| formula | theory | remark | threshold shift [V] |
|---|---|---|---|
| amorphous SiO₂/HfO₂ gate stack with 50% C–50% Ca oxide dipole layer | ML-DFT (r2SCAN) | a learned potential made the glass; this method failed a lab check; the HfO2 is largely crystalline | -0.77 |
| amorphous SiO₂/HfO₂ gate stack with 75% Be–25% Na oxide dipole layer | ML-DFT (r2SCAN) | a learned potential made the glass; this method failed a lab check; the HfO2 is largely crystalline | -0.41 |
| amorphous SiO2/HfO2 with an oxide layer of 75% Te and 25% Zr | ML-DFT (r2SCAN) | a learned potential made the glass; this method failed a lab check; the HfO2 is largely crystalline | -0.72 |
| amorphous SiO₂/HfO₂ gate stack with 75% W–25% Mg oxide dipole layer | ML-DFT (r2SCAN) | a learned potential made the glass; this method failed a lab check; the HfO2 is largely crystalline | -0.19 |